Learned estimates of DFT results for real and hypothetical materials (not calculations).

Calculations on La4Co3IrP4 (P-4m2) with ML-r2SCAN yield a S-wave velocity VS of 2.5 km/s.
With ML-r2SCAN, we obtain for Tc6NbHf2C6 (P-42m) an rms Fermi velocity ⟨v_F²⟩^(1/2) of 3.3 ×10⁵ m/s.
Calculations on C11H8N2 (P-1) with ML-r2SCAN+rVV10 yield a phonon cutoff frequency of 3280 cm-1.
Calculations on In4Ag2Cu (C2/m) with ML-r2SCAN yield an optical absorption per unit volume of a small spherical particle in water between 400 and 700 nm of 8.8 μm²/μm³.
With ML-r2SCAN and r2SCAN+rVV10, we obtain for CrBi3Se6 (P21/m) a largest ωLO among the polar modes of 253 cm-1.
Calculations on K2ThMoO6 (Fm-3m) (at 300 K) with ML-r2SCAN yield a lattice thermal conductivity at a grain size of 100 nm of 3.2 W/(m K).
With ML-r2SCAN+rVV10, we obtain for LaAsTe (Pnma) a formation energy with SOC of -1.5 eV atom⁻¹.
With ML-r2SCAN + SOC, we obtain for NiAl2O4 (nickel aluminate) (P63) a r2SCAN-calculated gap including spin-orbit effects of 2.5 eV.